1. Ta4NbZr in C2/m: ML-r2SCAN mean imaginary dielectric constant ε₂ due to interband transitions at wavelengths of 800 to 2500 nm 34.1
2. Sc4Cu2In5 in #10: ML-r2SCAN mean imaginary dielectric constant ε₂ due to interband transitions at wavelengths of 800 to 2500 nm 34.6
3. TaFeRu2Pt6Rh in #26: ML-r2SCAN mean imaginary dielectric constant ε₂ due to interband transitions at wavelengths of 800 to 2500 nm 72.6
4. CeIn3 in #221: ML-r2SCAN mean imaginary dielectric constant ε₂ due to interband transitions at wavelengths of 800 to 2500 nm 43.5
5. Zr7Mn9Al4InAg in #47: ML-r2SCAN mean imaginary dielectric constant ε₂ due to interband transitions at wavelengths of 800 to 2500 nm 40.5
6. Sc3Ag4 in #139: ML-r2SCAN mean imaginary dielectric constant ε₂ due to interband transitions at wavelengths of 800 to 2500 nm 23.4
7. ZrVCu2Si4 in #111: ML-r2SCAN mean imaginary dielectric constant ε₂ due to interband transitions at wavelengths of 800 to 2500 nm 28.5
8. SnRh2Ru2 in I4/mmm: ML-r2SCAN mean imaginary dielectric constant ε₂ due to interband transitions at wavelengths of 800 to 2500 nm 68.3
9. BaGa2Cu10Ge2Ir2 in #99: ML-r2SCAN mean imaginary dielectric constant ε₂ due to interband transitions at wavelengths of 800 to 2500 nm 39.2
10. Sr3Rh4Sb4 in I-43m: ML-r2SCAN mean imaginary dielectric constant ε₂ due to interband transitions at wavelengths of 800 to 2500 nm 24.9
11. LaMg4Sc4Ag2Pt2 in #216: ML-r2SCAN mean imaginary dielectric constant ε₂ due to interband transitions at wavelengths of 800 to 2500 nm 41.8
12. Ti2Cu2AgPd6Au8 in C2/m: ML-r2SCAN mean imaginary dielectric constant ε₂ due to interband transitions at wavelengths of 800 to 2500 nm 46.2
13. MgZnCu2P4 in #6: ML-r2SCAN+rVV10 mean imaginary dielectric constant ε₂ due to interband transitions at wavelengths of 800 to 2500 nm 8.0
14. ScLa3 in Cmcm: ML-r2SCAN mean imaginary dielectric constant ε₂ due to interband transitions at wavelengths of 800 to 2500 nm 52.5
15. SrURuP2 in #119: ML-r2SCAN mean imaginary dielectric constant ε₂ due to interband transitions at wavelengths of 800 to 2500 nm 22.6
16. LaSc5Zn6 in #71: ML-r2SCAN mean imaginary dielectric constant ε₂ due to interband transitions at wavelengths of 800 to 2500 nm 21.0